1. non-crystalline Te70In17As13: ML-r2SCAN with HSE06's shift (remark: a learned potential made the glass; this method failed a lab check) estimated Tauc gap energy E_T 0.73 eV